These calculated values have been blurred a little, so none is exact

rutile tin(IV) oxide (space group No. 136), nitrogen incorporated on the oxygen sublattice paired with tantalum incorporated on the tin sublattice (NO–TaSn) | approximate HSE | transition level above valence band (+1/0): 1.89 eV
zinc-blende GaAs (space group F-43m), In on Ga's site next to interstitial Li | approximate HSE | binding energy (positive if they attract) (between neutral defects): -0.06 eV
alpha-aluminum(III) oxide (space group No. 167), nitrogen incorporated on the oxygen sublattice paired with zirconium incorporated on the aluminum sublattice (NO–ZrAl) | approximate HSE | transition level above valence band (0/-1): 6.99 eV
zircon-type hafnium(IV) silicate, silicon-on-hafnium antisite paired with titanium incorporated on the hafnium sublattice (SiHf–TiHf) | approximate HSE | binding energy (positive if they attract) (Si_Hf(-1) + Ti_Hf(-1) → Si_Hf–Ti_Hf(-2)): -0.11 eV
InGaZnO₄ (indium gallium zinc oxide) (space group No. 10), fluorine incorporated on the oxygen sublattice paired with lithium incorporated on the zinc sublattice (FO–LiZn), ordered mixed crystal | approximate HSE | binding energy (positive if they attract) (F_O(+1) + Li_Zn(-1) → F_O–Li_Zn(0)): 0.75 eV
diamond cubic elemental silicon, substitutional germanium paired with the lithium interstitial (Ge_Si–Liᵢ) | approximate HSE | binding energy (positive if they attract) (Fermi level at the conduction band's bottom): 0.22 eV
α-gallium mononitride, boron incorporated on the gallium sublattice paired with germanium incorporated on the gallium sublattice (BGa–GeGa) | approximate HSE | binding energy (positive if they attract) (between neutral defects): -0.07 eV
rhombohedral perovskite lanthanum aluminium oxide, silicon incorporated on the aluminum sublattice paired with an aluminum vacancy (SiAl–VAl) | approximate HSE (remark: the host may rearrange around Si_Al–v_Al(0)) | binding energy (positive if they attract) (between neutral defects): 4.91 eV
InGaAs₂ (space group No. 115), chromium diffusing interstitially, ordered zinc-blende, +1 charge state, unpaired electrons: 5 | approximate r²SCAN | migration barrier (within the (0 0 1) plane): 0.57 eV
alpha-quartz silicon(IV) oxide, carbon incorporated on the oxygen sublattice paired with the lithium interstitial (C_O–Liᵢ) | approximate HSE | transition level above valence band (0/-1): 4.62 eV
HfZrO₄ (hafnium zirconate) (space group No. 7), magnesium incorporated on the hafnium sublattice paired with yttrium incorporated on the zirconium sublattice (MgHf–YZr), ordered mixed crystal | approximate HSE | transition level above valence band (-1/-3): 0.82 eV
Pt (platinum) (space group No. 225), vacancy-mediated titanium diffusion on the platinum sublattice, fcc | approximate r²SCAN (remark: The lowest form has the vacancy as far from the guest as the definition allows, so they may repel, and be kept together only by the definition) | migration barrier (in all three dimensions): 1.02 eV
4H-carborundum, gallium incorporated on the silicon sublattice paired with a silicon vacancy (GaSi–VSi) | approximate HSE (remark: Ga_Si–v_Si(0) can rearrange into a lower defect; Ga_Si–v_Si can rearrange into a lower defect; v_Si can rearrange into a lower defect) | binding energy (positive if they attract) (Ga_Si(0) + v_Si(0) → Ga_Si–v_Si(0)): 0.34 eV
zircon (ZrSiO₄), nitrogen incorporated on the oxygen sublattice paired with phosphorus incorporated on the silicon sublattice (NO–PSi) | approximate HSE (remark: N_O–P_Si(+5) may not be converged; the host may rearrange around N_O–P_Si(+5); the host may rearrange around N_O(+4)) | binding energy (positive if they attract) (N_O(+4) + P_Si(+1) → N_O–P_Si(+5)): -2.05 eV
cubic yttrium sesquioxide (space group No. 206), oxygen vacancy paired with an oxygen vacancy (VO–VO) | approximate HSE | transition level above valence band (0/-1): 5.52 eV
zinc-blende SiGe, hydrogen interstitial paired with the oxygen interstitial (Hᵢ–Oᵢ), ordered mixed crystal | approximate HSE | binding energy (positive if they attract) (between neutral defects): 0.63 eV